Surrogate-model predictions

zinc-blende GaSb (space group F-43m), W_Ga substitutional defect and a single Be interstitial on neighbouring sites
functional: ML-HSE06
binding energy (positive if they attract) (W_Ga(0) + Be_i(0) → W_Ga–Be_i(0)): 0.61 eV

bixbyite In2O3, Cl_O-Re_In pair
functional: surrogate HSE06
fixed-charge binding energy (q = +2): -0.47 eV

alpha-quartz SiO2, niobium replacing a silicon atom next to an oxygen interstitial
functional: ML-predicted HSE06
pair binding energy at total charge +2: -0.54 eV

wurtzite ZnO, phosphorus atom occupying an oxygen site beside substitutional arsenic on the oxygen sublattice
functional: ML-HSE06
binding energy of the pair in charge state -1: 0.74 eV

bixbyite Y2O3, Ge on Y's site next to Li on Y's site
functional: ML-HSE06
binding energy (positive if they attract) (between neutral defects): 3.99 eV

beta-Ga2O3 (space group C2/m), Mg_Ga-Mn_Ga pair
functional: estimated HSE06
neutral binding energy: 1.44 eV

rutile GeO2, V_Ge-Fe_i pair
functional: ML-estimated HSE06
binding energy of the pair in charge state +1: 4.66 eV

beta-Si3N4 (space group P63/m), Ga replacing a Si atom next to Mg at a Si site
functional: surrogate HSE06
charge-neutral pair binding energy: 0.53 eV

monoclinic HfO2, vacant hafnium site paired with interstitial cobalt
functional: ML-HSE06
binding energy for all-neutral constituents: 6.86 eV

zinc-blende GaP, 1NN complex of the Hf-on-Ga substitution with one Cd atom in place of a host Ga atom
functional: ML-predicted HSE06
charge-conserving binding energy for Cd_Ga(-1) + Hf_Ga(+1) → Cd_Ga–Hf_Ga(0): 0.39 eV

monoclinic ZrO2, substitutional Nb on the Zr site and Ba occupying one Zr site on neighbouring sites
functional: estimated HSE06
binding energy with the Fermi level at the host's own trapped hole's level: 0 eV

c-Si, nearest-neighbor pair of a Ni_i interstitial and interstitial N
functional: ML-estimated HSE06
binding energy for N_i(+1) + Ni_i(0) → N_i–Ni_i(+1): 0.76 eV

4H-SiC, single C interstitial adjacent to Pd at a site normally held by Si
functional: ML-estimated HSE06
complex binding energy, Pd_Si(-1) + C_i(+1) → Pd_Si–C_i(0): 2.46 eV

C (space group Fd-3m), F at an interstitial site with Cu at an interstitial site as its nearest neighbour
functional: ML-predicted HSE06
neutral-state association energy: 5.12 eV

orthorhombic Si2N2O, single Cl interstitial as a nearest neighbour of an interstitial H atom
functional: ML-estimated HSE06
binding energy associated with Cl_i(0) + H_i(+1) → Cl_i–H_i(+1): 0.8 eV

germanium, Fe_i interstitial beside a Fe atom at an interstitial site
functional: ML-predicted HSE06
binding energy of the pair in charge state 0: 0.32 eV

zinc-blende BAs, C_B-Mo_B complex
functional: estimated HSE06
binding energy (positive if they attract) (Fermi level at the conduction band's bottom): 0.66 eV

wurtzite GaN, Cd at a site normally held by Ga as a nearest neighbour of one N atom in place of a host Ga atom
functional: ML-HSE06
binding energy of the 0 complex: 1.01 eV

crystalline InGaZnO4, with Ga and Zn ordered in rows, O interstitial beside Be at a Ga site
functional: ML-HSE06
defect-pair binding energy for Be_Ga(0) + O_i(+1) → Be_Ga–O_i(+1): 1.17 eV

zinc-blende InP (space group F-43m), La_In-N_P complex
functional: surrogate HSE06
binding energy (positive if they attract) (Fermi level at the conduction band's bottom): 0.47 eV

α-Al2O3, nearest-neighbour configuration of the Li_Al substitutional defect and substitutional Ti on the Al site
functional: surrogate HSE06
binding energy (positive if they attract) (Li_Al(0) + Ti_Al(+1) → Li_Al–Ti_Al(+1)): 0.5 eV

anatase TiO2 (space group I41/amd), 1NN complex of one Cu atom in an interstitial position with As occupying one Ti site
functional: ML-HSE06
complex binding energy, As_Ti(+1) + Cu_i(+3) → As_Ti–Cu_i(+4): 0.05 eV

bixbyite Sc2O3, Y_Sc-V_Sc complex
functional: ML-estimated HSE06
neutral-state association energy: 0.32 eV

HfZrO4 (space group Pc), substitutional Li on the Zr site in the first coordination shell of an extra Cr atom between lattice sites, an ordered alloy
functional: ML-estimated HSE06
association energy for Li_Zr(-3) + Cr_i(-1) → Li_Zr–Cr_i(-4): 0.07 eV